| Formula | Space group | Theory | Remark | Result |
|---|---|---|---|---|
| Mg2PbO4 | Fd-3m | ML-r²SCAN | - | lattice contribution to the thermal conductivity at room temperature (directional average, single isotope per element, r2SCAN + BTE) 14 W m-1 K-1 |
| Ge/Si1−xGex (x = 0.9375) heterojunction on Ge0.9Sn0.1(001) | - | ML-HSE06 with spin–orbit coupling | this method failed a lab check | E_c(Si0.0625Ge0.9375) - E_c(Ge) 0.0 eV |